This document contains no calculations or measurements, only machine-learned estimates of what each named method would give. Some random noise has been added.

Our estimated r2SCAN+rVV10 estimate of the film-substrate work of separation (including relaxation, with the impurity remaining on the surface where it is more stable) for Sb(0001)/TaN-ended ε-Fe2N-type Ta2N(-12-11) with 2.9 atoms/nm² of Mg between film and substrate (remark: this method has passed no lab check, and failed one on pairs that react) is 1.4 J/m2.
We consider Nb(110) on Ti-ended Mn5Si3-type Ti5Si3(0001) with 13.9 atoms of S per square nanometre where the two meet (remark: not checked against measurements), for which the estimated r2SCAN relaxed work of separation (cost per unit area of detaching the film, with the impurity on the more favourable face) is 2.91 J/m2.
At the estimated r2SCAN level, the work of separation after relaxation for an overlayer of Ir(001) on Pd2Si(10-11) (Fe2P structure) with 0.78 ML of Cl at the buried interface (remark: not checked against measurements) is 0.9 J/m².
Using estimated r2SCAN+rVV10, we find that the separation energy per unit area (after relaxation, impurity kept on the side that minimizes the energy) for the In(101)/rock salt-type HfN(001) boundary decorated with 3/4 ML of F (remark: this method has passed no lab check, and failed one on pairs that react) is 0.9 J/m².
The relaxed separation work obtained with estimated r2SCAN+rVV10 for Rh(111) deposited over N at a coverage of 0.87 ML on rutile-type OsO2(101) (remark: this method has passed no lab check, and failed one on pairs that react) is about 0.6 J/m².
System: the Ag(111)-on-rutile-type IrO2(110) interface carrying a sheet density of 1.1e15 O atoms per cm² (remark: this method has passed no lab check, and failed one on pairs that react); functional: estimated r2SCAN+rVV10; relaxed separation energy per unit area: about 2.6 J/m2.
Q: What is the estimated r2SCAN+rVV10 relaxed interfacial work of separation for CuPd(110)/HfO2(101) (tetragonal zirconia structure) with F at a dose of 5.6e14 cm^-2 between film and substrate (remark: this method failed a lab check: a work of adhesion's change between two substrates)? A: 1.3 J/m2.
Q: What is the estimated r2SCAN+rVV10 relaxed film-substrate work of separation for an interface holding a sheet density of 1.1e15 B atoms per cm² between Cd(0001) and B-ended HfB2(0001) (aluminium diboride structure) (remark: this method has passed no lab check, and failed one on pairs that react)? A: 1.4 J/m².
Estimated impurity-modified work of separation for the In(101)-on-LiF(110) (rock salt structure) interface carrying 3.7e14 Si atoms per square centimetre (remark: not checked against measurements) (estimated r2SCAN): 0.5 J/m².
Result for Cr(110) on HfO2(-111) (baddeleyite structure) with 2.3e14 S atoms per square centimetre between them (remark: not checked against measurements), estimated r2SCAN level, interfacial work of separation: 0.8 J/m².
Estimated r2SCAN+rVV10 puts the work of separation for Pt(111) deposited over P at a dose of 2.8e14 cm^-2 on β-gallia-type Ga2O3(100) (remark: this method failed a lab check: a work of adhesion's change between two substrates) at 0.5 J/m2.
The entry for the TiAl(101)-on-PtCoO2(01-12) (delafossite structure) interface carrying 4.3 S atoms per square nanometre (remark: not checked against measurements) records the estimated r2SCAN interfacial work of separation as 1.28 J/m².
Our estimated r2SCAN+rVV10 estimate of the relaxed work of separation (impurity left on the energetically preferred surface) for Pd(111) bonded to KTaO3(110) (cubic perovskite structure) with F at 8.9 atoms per nm² in between (remark: this method failed a lab check: a work of adhesion's change between two substrates) is 2.0 J/m².
For Co(0001) on CeO2(111) (fluorite structure) with 11.8 atoms of F per square nanometre trapped beneath the film (remark: not checked against measurements), the estimated r2SCAN relaxed separation energy per unit area is 0.8 J/m².
